Machine-learning estimates, not calculations

I4/mmm In(110) on Pnma Ca2Si(001) | surrogate r²SCAN+rVV10 (remark: this method failed a lab check: work of separation) | interface separation energy 1.26 J m-2
BaSO4(100)–Ir(001) interface | surrogate r²SCAN+rVV10 (remark: this method failed a lab check: a work of adhesion's change between two substrates) | work of interfacial separation per unit area 0.7 J m-2
cubic Pd3Sn(100)/double perovskite Ca3WO6(001) junction | surrogate r²SCAN+rVV10 (remark: this method failed a lab check: work of separation) | interface separation energy 1.35 J m-2
rutile-type TiO2(101)–Pb(001) interface | surrogate r²SCAN+rVV10 (remark: this method failed a lab check: a work of adhesion's change between two substrates) | work of interfacial separation per unit area 0.47 J m-2